Estimates, from a fitted model

For each compound: ML-estimated characteristic Debye temperature [K]; ML-estimated volume per atom [Å^3]; ML-estimated melting point [kelvins]; ML-estimated bulk modulus [gigapascals]
CaPt2TeO8 = 372 12.39 1430 126
Ta₂PC (P6₃/mmc, no. 194) = 471 13.23 2892 275
CaSiAs₂ = 274 23.4 1413 55
Al₂Co₃SiGe₂ = 482 13.53 1384 154
Co₂TaB₂ = 516 9.67 2050 293
As2Rb (Fd-3m) = 159 33.4 943 17.1
HoTaNb₄ = 216 19.85 2023 139
SnMo₂C = 338 14.44 1900 191
BaCu2GeTe2Se2 = 206 27.1 1079 41.4
Ce2Mg3Sn3Sb8 = 219 28.4 1043 54
Pt₂Au (Fm-3m, no. 225) = 216 15.58 1665 248
Pb₀.₂₁Sb₀.₇₉ = 169 30.8 685 38.8
CdH₄C₄N₆ = 242 12.24 446 14.3
Sr7Mg2Ni6As10 = 254 22.2 1431 58
YFe₂Sb₂ = 245 19.64 1455 75
GeNbRe = 317 15.59 2174 232
Ho₀.₇₅Sm₀.₂₅P₂Cu₁₀ = 334 13.12 1317 132
B13Ce = 997 8.15 2460 223
La₃Co₈Sn₄ = 286 18.07 1444 98
CeCu4Al8 = 437 15.75 1352 109
ErNiAs = 318 17.66 1761 109
NiFe₁.₅₃Al₀.₄₇O₄ = 591 10.03 1788 197
PrNbCu₁₁ = 289 13.85 1238 123
EuOs₄P₁₂ = 466 15.58 1769 181
YMnIn₂ = 253 22.2 1326 70
ScAu2Sn = 177 18.95 1398 112
YbIr₃ = 218 16.28 2095 224
SrFe₂N₂ = 410 13.72 1738 109
Lu₄Zn₅Sn₃.₆Pb₂.₄ = 209 22.3 1160 68
PtSn2.2Sb0.8 = 219 23.6 996 97
Cr₀.₄₃Ru₀.₅₇ = 443 13.13 1712 252
Te₅Ge₄ = 181 27.8 720 33.5